formula; method; work of separation without relaxation [J/m2]
Ti₃C₂Cl₂–1L-MoSi₂N₄ interface; ML-r2SCAN+rVV10; 0.29
CuZn(110)–1L-BiOI interface; ML-r2SCAN+rVV10; 0.34